Learned estimates of DFT results for known or invented materials (not calculations).

According to an ML model of the study of a defect (r2SCAN, against HSE06's band edges, with one trapped carrier's self-interaction removed), Ge on P's site in Mg2PN3 (Cmc21) (remark: further charges may be stable) has a defect formation energy at mid-gap under the most favorable growth conditions of 0.3 eV.
According to ML-r2SCAN, BeSiAs2 (I-42d) has an isotope-pure κ_ph at T = 300 K, averaged over directions (BTE, r2SCAN) of 130 W/m-K.
At the ML-r2SCAN level, the TaZrPbRbO₆(331̄) surface (Cc) shows a surface energy per unit area of 1.0 J/m2.
At the ML-r2SCAN level, Ag₂Ti₅MgGeO₁₅ (C2/c) shows a heat of formation of -2.5 eV/atom.
At the ML model of a dielectric-dependent hybrid + SOC level, LaAl0.25Lu0.75O3/LaGa0.5Sc0.5O3 on K0.5Na0.5TaO3(001) (remark: this method failed a lab check) shows a conduction band discontinuity ΔE_c (positive if higher in the second layer) of -0.3 eV.
At the ML-r2SCAN level, the (112) facet of strontium indium germanide (Sr₄In₂Ge) (I4₁/amd) shows an E_vac − E_F of 2.4 eV.
At the ML-HSE06 level, the spinel magnesium ferrite(310) surface (from the bulk band edges) shows a VBM depth below vacuum of 6.9 eV.
According to ML-PBEsol, the (100) facet of V-Fe-Ru-Pt compound VFeRuPt (Pmmm) has a surface energy per unit area of 2.8 J/m2.
At the ML-r2SCAN with HSE06's shift level, amorphous SiLaTiOx (Si:La:Ti = 69:17:14) (remark: a learned potential made the glass; this method failed a lab check) shows a predicted Tauc band gap of 4.7 eV.
At the ML-r2SCAN+U, with HSE06's ε∞ level, LiBeCrP₂O₈ (P3) shows a total (electronic + ionic) dielectric constant of 6.5.
According to ML-r2SCAN, strontium beryllium boride (SrBe₂B) (Cmmm) has a heat of formation of 0.1 eV/atom.
According to ML-r2SCAN, Zr₃CO₄ (Cmcm) has a r2SCAN high-frequency relative permittivity of 5.9.
According to ML-PBEsol, the (111) surface of AgIn3 (Pm-3m) has an E_vac − E_F of 4.1 eV.
According to ML-r2SCAN, germanium (110) covered by copper has an interface energy E_int of 1.0 J/m2.
According to ML-r2SCAN, K₆Te₁₂OsPd₉S₂ (Pnnm) (remark: without LO-TO splitting) has a highest Γ-point phonon frequency of 316 cm-1.
At the ML-r2SCAN level, the (210) surface of NbIrZn (F-43m) shows an E_vac − E_F of 4.3 eV.